Neural-network predictions for materials that may not exist (not simulated directly)

## TiTa3Al2C2 [No. 156]
ML-r2SCAN results
electrical resistivity at 300 K: 18.5 μΩ·cm

## ZrTiGe [No. 139]
ML-r2SCAN results
plasma energy: 3.08 eV

## Am2MgCdCo6O16 [P21/c]
ML-r2SCAN+U results
remark: without LO-TO splitting
highest optical phonon frequency at Γ: 703 1/cm

## SmNbO4 [C2/c], Sm vacancy
ML-HSE06 results
remark: further charges may be stable; 4f levels left out
charge-state transition level (0/−) referenced to the VBM: 1.36 eV

## Lu23Fe8SbO48 [No. 1], (100) face
ML-r2SCAN+U results
surface formation energy: 1.31 J/m²

## a-SiO0.44N1.04 in contact with 4H-SiC
ML-r2SCAN with hybrid band edges results
remark: a learned potential made the glass; this method failed a lab check
CBO (Si1O0.44N1.04 − 4H-SiC): 1.95 eV

## Yb2Sb3P [C2]
ML-HSE06 results
predicted bandgap energy: 0.00 eV

## a-SiO2/(Pb,Th)Ox/a-HfO2 (Pb:Th = 75:25 in the interlayer)
ML-r2SCAN results
remark: a learned potential made the glass; this method failed a lab check; the HfO2 is largely crystalline
ΔVT: -0.741 V

## SrY5In3P3Au [No. 35]
ML-r2SCAN results
modulus of rigidity: 39.3 GPa

## Ru2P on InAlAs2(110)
ML-r2SCAN results
interfacial energy: 0.88 J/m²

## nickel monoaluminide (110) contact to monolayer platinum disulfide
ML-r2SCAN+rVV10 with HSE06 band edges results
remark: this method failed a lab check
φBn: 1.22 eV

## Hf2SnB [No. 194]
ML-PBEsol results
electrical resistivity at 300 K: 15.5 μΩ·cm